(001)-oriented Br2Se2Zr surface in #12
functional: ML-r2SCAN+rVV10
E_vac − E_VBM: 5.9 eV

MoO3 in P21/c, (001) surface
functional: ML-DFT-r2SCAN
E_vac − E_VBM: 8.1 eV

yttrium aluminum telluride YAlTe3 in #36, (010)-oriented surface
functional: ML-r2SCAN+rVV10
E_vac − E_VBM: 5.7 eV

(103)-oriented ClH3Mg2O3 surface in #62
functional: ML-DFT-r2SCAN
E_vac − E_VBM: 6.4 eV

(151)-oriented As2CaGaLiO5Sc2Sr2 surface in #67
functional: ML-DFT-r2SCAN
E_vac − E_VBM: 3.1 eV

beryllium telluride (BeTe) in #181, (11-22)-oriented surface
functional: ML-r2SCAN+rVV10
E_vac − E_VBM: 5.4 eV

(11-2)-oriented As2O6Ra surface in #15
functional: ML-DFT-r2SCAN
E_vac − E_VBM: 7.2 eV

(0001)-oriented Ca2CdF2Ge surface in #194
functional: ML-DFT-r2SCAN
E_vac − E_VBM: 2.7 eV

radium zirconium oxide RaZr2O5 in #12, (31-1)-oriented surface
functional: ML-DFT-r2SCAN
E_vac − E_VBM: 5.3 eV

(0001)-oriented ordered WTe1.5S0.5 surface in #194
functional: ML-r2SCAN+rVV10
E_vac − E_VBM: 4.9 eV

HgIn4P4S in R3m, (11-20) surface
functional: ML-DFT-r2SCAN
E_vac − E_VBM: 5.5 eV

potassium uranium telluride K3UTe4 in #13, (010)-oriented surface
functional: ML-r2SCAN+rVV10
E_vac − E_VBM: 4.1 eV

Rb3ReO5 in P-1, (10-1) surface
functional: ML-DFT-r2SCAN
E_vac − E_VBM: 3.9 eV

(011)-oriented Cr2HgSSe3 surface in #44
functional: ML-r2SCAN+rVV10
E_vac − E_VBM: 5.2 eV

lithium bismuth oxide Li8BiO6 in #2, (010)-oriented surface
functional: ML-r2SCAN+rVV10
E_vac − E_VBM: 4.2 eV

Ba2YMnS5 in Cmc21, (110) surface
functional: ML-r2SCAN+rVV10
E_vac − E_VBM: 4.5 eV

cesium silver arsenide Cs3Ag3As2 in #166, (0001)-oriented surface
functional: ML-r2SCAN+rVV10
E_vac − E_VBM: 2.4 eV

thorium tritelluride (ThTe3) in #11, (20-3)-oriented surface
functional: ML-r2SCAN+rVV10
E_vac − E_VBM: 5.3 eV

strontium scandium oxide Sr2Sc2O5 in #55, (010)-oriented surface
functional: ML-DFT-r2SCAN
E_vac − E_VBM: 4.6 eV

(110)-oriented BaGa2P4Si surface in #31
functional: ML-DFT-r2SCAN
E_vac − E_VBM: 4.0 eV

germanium(IV) sulfide (GeS2) in #140, (112)-oriented surface
functional: ML-DFT-r2SCAN
E_vac − E_VBM: 6.1 eV

(100)-oriented BaCaMg4MoO9 surface in #15
functional: ML-DFT-r2SCAN
E_vac − E_VBM: 4.6 eV

K2NaSb in P63/mmc, (20-23) surface
functional: ML-DFT-r2SCAN
E_vac − E_VBM: 2.3 eV

(11-1)-oriented Cs5O6Sn2Te surface in #2
functional: ML-DFT-r2SCAN
E_vac − E_VBM: 2.7 eV

MgGeS2 in I-42d, (110) surface
functional: ML-r2SCAN+rVV10
E_vac − E_VBM: 5.5 eV

iron gallium rhodium oxide FeGaRh2O6 in #59, (001)-oriented surface
functional: ML-DFT-r2SCAN
E_vac − E_VBM: 5.5 eV

(11-20)-oriented NPThZn surface in #166
functional: ML-DFT-r2SCAN
E_vac − E_VBM: 4.0 eV

tin niobium oxide SnNb4O11 in #13, (100)-oriented surface
functional: ML-DFT-r2SCAN
E_vac − E_VBM: 6.1 eV

lithium cesium vanadium telluride LiCs2VTe4 in #111, (001)-oriented surface
functional: ML-r2SCAN+rVV10
E_vac − E_VBM: 3.9 eV

(001)-oriented ClMnMoO6Y surface in #4
functional: ML-r2SCAN+U
E_vac − E_VBM: 7.2 eV

(0001)-oriented BiCaIO6 surface in #163
functional: ML-DFT-r2SCAN
E_vac − E_VBM: 5.8 eV

(001)-oriented As2Mg2OZn2 surface in #139
functional: ML-DFT-r2SCAN
E_vac − E_VBM: 4.3 eV